Properties predicted by machine learning for known or invented materials

ML-r2SCAN+rVV10 with HSE06 band edges gives CaF₂(111) contacted by Nb₃B₄(001) (remark: this method failed a lab check) an n-type Schottky barrier of 2.1 eV.

ML-r2SCAN+rVV10 predicts that the (1 1 0) facet of nickel carbide Ni₂C [Pnnm] has a workfunction of 4.7 eV.

ML-r2SCAN gives amorphous SiO₂/HfO₂ with a mixed-oxide dipole layer (50% Na, 50% Nb) (remark: a learned potential made the glass; this method failed a lab check; the HfO2 is largely crystalline) a Vth change of -1.03 V.

ML-r2SCAN gives the (0 0 1) facet of intermetallic Ba₂Ni₅Ga₄ [Fmmm] a ΔE_H* (r2SCAN) of -0.7 eV.